- Ca3MgAg4 [P4/mmm]: ML-r2SCAN meta-GGA elastic tensor component C$_{12}$ 34 GPa
- O$_{36}$P$_{9}$Ta$_{2}$Ti$_{3}$V [P2$_{1}$, monoclinic]: ML-r2SCAN meta-GGA elastic tensor component C$_{12}$ 31 GPa
- Cs$_{3}$F$_{8}$ [P2$_{1}$/c, monoclinic]: ML-r2SCAN meta-GGA elastic tensor component C$_{12}$ 18 GPa
- AgBiMg [F-43m, cubic]: ML-r2SCAN+rVV10 elastic tensor component C$_{12}$ 53 GPa
- AsCu$_{3}$F$_{12}$ [Im-3m, cubic]: ML-r2SCAN meta-GGA elastic tensor component C$_{12}$ 46 GPa
- YNbO4 [C2/c]: ML-r2SCAN meta-GGA elastic tensor component C$_{12}$ 86 GPa
- Cs$_{5}$S$_{12}$Se$_{8}$Te$_{10}$ [Cc, monoclinic]: ML-r2SCAN meta-GGA elastic tensor component C$_{12}$ 10 GPa
- As$_{2}$P$_{3}$Ru$_{6}$Se [C2/m, monoclinic]: ML-r2SCAN meta-GGA elastic tensor component C$_{12}$ 132 GPa
- Al$_{6}$Ba$_{2}$Sr [Pmmm, orthorhombic]: ML-r2SCAN meta-GGA elastic tensor component C$_{12}$ 18 GPa
- As$_{4}$GeSc$_{3}$ [Cmmm, orthorhombic]: ML-r2SCAN meta-GGA elastic tensor component C$_{12}$ 39 GPa
- La$_{6}$PdSb$_{2}$ [P-3m1, trigonal]: ML-r2SCAN+rVV10 elastic tensor component C$_{12}$ 36 GPa
- YNiAgGa2 [P4/nmm]: ML-r2SCAN meta-GGA elastic tensor component C$_{12}$ 62 GPa
- CuPd$_{3}$Zn [Cmcm, orthorhombic]: ML-r2SCAN meta-GGA elastic tensor component C$_{12}$ 154 GPa
- Co$_{6}$MoW [P-6m2, hexagonal]: ML-r2SCAN meta-GGA elastic tensor component C$_{12}$ 158 GPa
- PtSnTi$_{2}$ [I4/mmm, tetragonal]: ML-r2SCAN meta-GGA elastic tensor component C$_{12}$ 136 GPa
- Zr5In3Se [P63/mcm]: ML-r2SCAN meta-GGA elastic tensor component C$_{12}$ 71 GPa